LiZnSe (#216)
functional: ML-DFT (r2SCAN)
energy of cohesion: 2.67 eV atom⁻¹